{"compound": "P3̄1m Ta₂N(101̄0)/Pnnm InS(101) junction", "method": "ML-r2SCAN+rVV10", "remark": "this method failed a lab check", "work of separation [J/m²]": 2.68}
{"compound": "Cr4GeH6S2", "space_group": "C2221", "method": "ML-r2SCAN+rVV10", "remark": "without LO-TO splitting", "top optical phonon [cm-1]": 1733}
{"compound": "trigonal Ca₄LaY₂Co₂₄W₃", "space_group": "P3m1", "method": "ML-r²SCAN", "bulk modulus [GPa]": 114}
{"compound": "ML ZrNCl/NiSi₂(110) interface", "method": "ML-r2SCAN+rVV10 with HSE06 band edges", "remark": "this method failed a lab check", "electron barrier [eV]": 0.27}
{"compound": "orthorhombic Ra₂MoO₅ (001)", "space_group": "Pnma", "method": "an ML model of the study of adsorption in HSE06 (starting from r2SCAN's structures)", "adsorption energy of H by HSE06 [eV]": 0.02}
{"compound": "monoclinic CoPS₄", "space_group": "P2₁/c", "method": "ML-r2SCAN+U", "hole mass [m_e]": 2.76}
{"compound": "ScAl2Ga", "space_group": "C222", "system": "(010) surface", "method": "ML-r²SCAN", "work function [eV]": 3.90}
{"compound": "monoclinic Fe₆SnBi₂O₁₂", "space_group": "C2/c", "method": "ML-r²SCAN", "mean electron mass [m_e]": 1.71}
{"compound": "tetragonal Mg₁₁Cd₄SrTe₁₆ (102)", "space_group": "I4̄2m", "method": "ML-r²SCAN", "surface energy [J/m2]": 0.35}
{"compound": "PdSi/BAs(001) metal-semiconductor junction", "method": "ML-r²SCAN", "interface energy [J/m²]": 0.77}
{"compound": "Ta₅B₆/CdTe(110) metal-semiconductor junction", "method": "ML-r²SCAN", "interface energy [J/m²]": 1.84}
{"compound": "tetragonal ScHS", "space_group": "I4₁md", "system": "300 K", "method": "ML-r2SCAN+rVV10", "isotopically pure lattice thermal conductivity [W/(m K)]": 20.8}
{"compound": "Pm3̄m TmIn₃(110)/Fm3̄m CaF₂(110) junction", "method": "ML-r2SCAN+rVV10", "remark": "this method failed a lab check", "work of separation [J/m²]": 0.91}
{"compound": "O2Pt3", "space_group": "Cmce", "system": "(010) surface", "method": "ML-r2SCAN+rVV10", "work function [eV]": 6.14}
{"compound": "NaAgRuF6", "space_group": "P-31c", "method": "ML-r²SCAN", "energy of formation [eV/atom]": -2.06}
{"compound": "orthorhombic Cu₃Ti₃V₅Co₈Si₈", "space_group": "Pmm2", "method": "ML-GW (G₀W₀@HSE06)", "predicted band gap [eV]": 0.65}